# Predictions of a model fitted to DFT for known or invented materials

single-layer InSe supported on TaC(100) / ML-r2SCAN+rVV10 with HSE06 band edges (remark: this method failed a lab check) / Schottky barrier to the conduction band: 0.0 eV
MnSi/AlGaN2(000-1) / ML-r²SCAN / interface energy: 2.4 J/m^2
non-crystalline La0.5Si0.5O0.875N0.583 / ML-r²SCAN (remark: a learned potential made the glass) / per-atom formation energy: -2.6 eV/atom
In4ZnSe5 (space group P-3m1, #164) / ML-r²SCAN / B_0: 21 GPa
non-crystalline (Y2O3)0.37(SiO2)0.63 / ML-r²SCAN (remark: a learned potential made the glass) / per-atom formation energy: -3.4 eV/atom
CaMgV4O12 (space group Ibam), (021) surface, from the bulk band edges / ML-r²SCAN / ionization potential (IP): 8.7 eV
Ta3Mo3C (space group P4/nmm) / ML-r2SCAN, quasi-harmonic to first order / r2SCAN-calculated average linear thermal expansivity at T = 300 K: 5 ppm/K
PuLa3O8 (space group Cmcm, #63), O vacancy (V_O) diffusion, ion charge: 2, path: the easiest / ML-r2SCAN+U on a learned potential's paths / diffusion barrier: 0.7 eV